Ag3Zn4 (R-3m) by ML-r²SCAN → reflectivity at 650 nm 76.3 %
tetragonal Co2MnN3 (cobalt manganese nitride) (No. 119) by ML-r²SCAN → reflectivity at 650 nm 56.7 %
tetragonal Sc2NiAg intermetallic (No. 123) by ML-r²SCAN → reflectivity at 650 nm 41.9 %
tetragonal ThB2Zn2 (No. 139) by ML-r²SCAN → reflectivity at 650 nm 53.5 %
rhombohedral Th10Ga6Ge9Te5 (No. 166) by ML-r²SCAN → reflectivity at 650 nm 45.5 %
Ag6Se5 (P1) by ML-r²SCAN → reflectivity at 650 nm 34.0 %
orthorhombic BaRh2Ge5 (barium rhodium germanide) (No. 71) by ML-r²SCAN → reflectivity at 650 nm 57.5 %
tetragonal Ta4HfMn intermetallic (No. 123) by ML-r²SCAN → reflectivity at 650 nm 56.1 %
hexagonal YCoAl intermetallic (No. 187) by ML-r²SCAN → reflectivity at 650 nm 60.4 %
orthorhombic BiSn2Te4 (bismuth tin telluride) (No. 63) by ML-r2SCAN+rVV10 → reflectivity at 650 nm 62.1 %
BaYSc2Ru (Cmcm) by ML-r²SCAN → reflectivity at 650 nm 49.6 %
orthorhombic Ba3In4Si4 (barium indium silicide) (No. 71) by ML-r²SCAN → reflectivity at 650 nm 51.9 %